Rough figures, taken from calculations and perturbed at random

At the approximate hybrid DFT (HSE06) level, the C_O-H_i complex in quartz (SiO2) (#154) shows a complex binding energy for Fermi energy at the conduction band edge (energy cost of separating the pair) of -0.37 eV.
According to approximate hybrid DFT (HSE06), the O_N-Va_N complex in BN (#216) (remark: O_N–v_N can rearrange into a lower defect; v_N can rearrange into a lower defect) has a complex binding energy for neutral pair from neutral constituents (energy cost of separating the pair) of 4.25 eV.
At the approximate hybrid DFT (HSE06) level, Se on Si's site next to Se on Si's site in diamond cubic Si (Fd-3m) shows a complex binding energy for Se_Si^{×} + Se_Si^{×} ⇌ (Se_Si–Se_Si)^{×} (energy cost of separating the pair) of 1.83 eV.
At the approximate hybrid DFT (HSE06) level, Si on Hf's site next to interstitial O in HfZrO4 (Pc) (an ordered alloy) shows a complex binding energy for Si_Hf^{×} + O_i^{×} ⇌ (Si_Hf–O_i)^{×} (energy cost of separating the pair) of 1.09 eV.
At the approximate hybrid DFT (HSE06) level, B on Ga's site next to In on Ga's site in wurtzite GaN (P63mc) shows a complex binding energy for B_Ga^{×} + In_Ga^{×} ⇌ (B_Ga–In_Ga)^{×} (energy cost of separating the pair) of -0.07 eV.
At the approximate hybrid DFT (HSE06) level, Hf on Si's site next to Mg on Si's site in beta-Si3N4 (P63/m) shows a complex binding energy for Hf_Si^{×} + Mg_Si′ ⇌ (Hf_Si–Mg_Si)′ (energy cost of separating the pair) of -0.33 eV.
At the approximate hybrid DFT (HSE06) level, the Al_Hf-Sr_Hf complex in ferroelectric orthorhombic HfO2 (remark: the host may rearrange around Al_Hf–Sr_Hf(-1)) shows a complex binding energy for Al_Hf′ + Sr_Hf^{×} ⇌ (Al_Hf–Sr_Hf)′ (energy cost of separating the pair) of 1.44 eV.
According to approximate hybrid DFT (HSE06), Ge on Zr's site next to Nb on Zr's site in monoclinic ZrO2 (P21/c) has a complex binding energy for Ge_Zr^{•} + Nb_Zr^{•} ⇌ (Ge_Zr–Nb_Zr)^{••} (energy cost of separating the pair) of 0.22 eV.
According to approximate hybrid DFT (HSE06), the N_O-F_i complex in bixbyite In2O3 (#206) (remark: N_O–F_i(+4) can rearrange into a lower defect; N_O–F_i(+4) may not be converged; N_O–F_i can rearrange into a lower defect; F_i can rearrange into a lower defect) has a complex binding energy for N_O^{••••} + F_i^{×} ⇌ (N_O–F_i)^{••••} (energy cost of separating the pair) of 1.36 eV.
At the approximate hybrid DFT (HSE06) level, the Mg_Si-Sc_Si complex in 4H-SiC shows a complex binding energy for neutral pair from neutral constituents (energy cost of separating the pair) of 0.42 eV.
At the approximate hybrid DFT (HSE06) level, the F_O-Zr_Al complex in corundum (Al2O3) shows a complex binding energy for F_O^{•} + Zr_Al^{•} ⇌ (F_O–Zr_Al)^{••} (energy cost of separating the pair) of -0.68 eV.